Machine-learning estimates, not calculations

Calculations on Mo(110) [Im3̄m] deposited on CoAsS(120) [Pca2₁] with estimated r²SCAN+rVV10 (remark: this method failed a lab check: work of separation) yield a work of separation per unit area of 2.72 J m-2.
Calculations on the Pd(001)/YAlO₃(100) interface with estimated r²SCAN+rVV10 (remark: this method failed a lab check: a work of adhesion's change between two substrates) yield an interface separation energy of 1.46 J m-2.
Calculations on Ac(111) [Fm3̄m] deposited on Ta₃B₂(111) [P4/mbm] with estimated r²SCAN+rVV10 yield a work of separation per unit area of 3 J m-2.
With estimated r²SCAN+rVV10, we obtain for Be(0001) [P6₃/mmc] deposited on Pt₃Si(101̄) [C2/m] a work of separation per unit area of 3.36 J m-2.
Calculations on P4/mmm FeNi(001) on P4/nmm Ba2OTe(001) with estimated r²SCAN+rVV10 (remark: this method failed a lab check: work of separation) yield a work of separation per unit area of 0.63 J m-2.
Calculations on HfSi₂(010) [Cmcm] deposited on B(011̄2) [R3̄m] with estimated r²SCAN+rVV10 (remark: this method failed a lab check: work of separation) yield a work of separation per unit area of 4.61 J m-2.
Calculations on P63/mmc GaS(0001) on Cmce Ba2PdF6(100) with estimated r²SCAN+rVV10 yield a work of separation per unit area of 0.17 J m-2.
With estimated r²SCAN+rVV10, we obtain for Fm-3m Co2MnSi(110) on Pnma YCrO3(001) (remark: this method failed a lab check: work of separation) a work of separation per unit area of 1.8 J m-2.
Calculations on PdCoO₂(011̄2) [R3̄m] deposited on Li(110) [Im3̄m] with estimated r²SCAN+rVV10 yield a work of separation per unit area of 2.64 J m-2.
With estimated r²SCAN+rVV10, we obtain for P63/mmc Ti2AlN(0001) on R-3m YOF(0001) (remark: this method failed a lab check: work of separation) a work of separation per unit area of 1.09 J m-2.
Calculations on Co(111) [Fm3̄m] deposited on CoAl(110) [Pm3̄m] with estimated r²SCAN+rVV10 yield a work of separation per unit area of 4.35 J m-2.
With estimated r²SCAN+rVV10, we obtain for the AgMg(110)/YB₂(101̄1) interface (remark: this method has passed no lab check, and failed one on pairs that react) an interface separation energy of 1.87 J m-2.
With estimated r²SCAN+rVV10, we obtain for ScPd₃(111) [Pm3̄m] deposited on HfIr₃(111) [Pm3̄m] a work of separation per unit area of 4.86 J m-2.
Calculations on P4/mmm SrNb4O6(001) on P63/mcm Hf5Ge3(10-10) with estimated r²SCAN+rVV10 yield a work of separation per unit area of 2.18 J m-2.
Calculations on Ag(111) on TiSi2(010) (C49 structure) with estimated r²SCAN+rVV10 (remark: this method has passed no lab check, and failed one on pairs that react) yield an interface separation energy of 2.35 J m-2.
With estimated r²SCAN+rVV10, we obtain for NdHg(110) [Pm3̄m] deposited on TaSb₂(001) [C2/m] a work of separation per unit area of 2.46 J m-2.